# ML estimates for possibly hypothetical materials (not calculations)

- Ba3MnPu2O9 [P321]: ML-r2SCAN+U mh* 5.4 m0
- Ba2 O10 Sr2 Zr3 [P-4, tetragonal], potassium incorporated on the barium sublattice, growth conditions most conducive to defect formation: ML-r2SCAN with HSE06 band edges (remark: further charges may be stable) formation energy with the Fermi level at midgap -0.51 eV
- Mn16MoSi15O48 [P1]: ML-r2SCAN+U mh* 20.3 m0
- fcc Ru, dilute-limit Ba incorporation: ML-DFT-r2SCAN enthalpy of solution from the pure element 5.72 eV